{"compound": "ordered Ga₀.₅In₀.₅As", "space_group": "I-42d, #122", "system": "Zn at the Ga position (ZnGa)", "method": "ML-HSE", "remark": "further charges may be stable", "E(0/-) - E_VBM [eV]": 0.00}
{"compound": "MgAl₈In₃Rh₈", "space_group": "P4/mbm, #127", "method": "ML-r²SCAN", "electron-phonon resistivity at 300 K [uOhm cm]": 18.9}
{"compound": "amorphous Ta₂O₅-Y₂O₃-MgO-SiO₂ (molar ratio 31.5:29.8:22.6:16.1)", "method": "ML-r²SCAN", "remark": "a learned potential made the glass", "formation energy [eV per atom]": -3.25}
{"compound": "hexagonal Zr(10-10) deposited on tetragonal NbAs(001)", "method": "ML-r2SCAN+rVV10", "remark": "this method failed a lab check", "interfacial work of separation [J/m2]": 4.38}
{"compound": "BaYCl₅", "space_group": "C2/c, #15", "system": "(111) slab", "method": "ML-r²SCAN", "IP [eV]": 7.64}
{"compound": "As₂OSeS", "space_group": "P-1, #2", "method": "ML-HSE06+D3", "ε_inf": 6.69}
{"compound": "CaSe₃O₁₀", "space_group": "P2₁/c, #14", "system": "Cl at the O position (ClO)", "method": "ML-r2SCAN with HSE06 band edges", "remark": "further charges may be stable", "E(0/-) - E_VBM [eV]": 2.61}
{"compound": "CuHg(SeO3)2", "space_group": "P21/c", "system": "(010) surface, from the bulk band edges", "method": "ML-r2SCAN+U", "IP [eV]": 6.86}
{"compound": "YAsS₃", "space_group": "R3m, #160", "system": "neutral S monovacancy (VS), S-rich chemical potentials", "method": "ML-r2SCAN+rVV10", "formation energy E_f [eV]": 1.67}
{"compound": "tetragonal Zr₃GeO₈(001)/orthorhombic MgBr₂(100) interface", "method": "ML-r2SCAN+rVV10 with HSE06 band edges", "ΔE_v (Zr₃GeO₈ relative to MgBr₂) [eV]": -1.32}
{"compound": "amorphous P0.7Sc0.3O2.2 on monolayer MoSe2", "method": "ML-r2SCAN with hybrid band edges", "remark": "a learned potential made the glass; this method failed a lab check", "ΔE_c (P₀.₇Sc₀.₃O₂.₂ relative to MoSe₂) [eV]": 2.44}
{"compound": "ordered YTe₀.₅Se₀.₅", "space_group": "P6₃/mmc, #194", "method": "ML-r2SCAN+rVV10", "bulk modulus B [GPa]": 76}